According to ML-HSE06 on a learned potential's paths, O migration by the vacancy mechanism in Pb4SiTi3O12 in I4mm (charge: -2, path: the easiest) has a migration barrier of 0.61 eV. At the ML-DFT-r2SCAN level, Gd3TmO6 in Cmc2_1, orthorhombic (at a temperature of 300 K) shows a lattice thermal conductivity without isotope scattering of 4.4 W/(m K).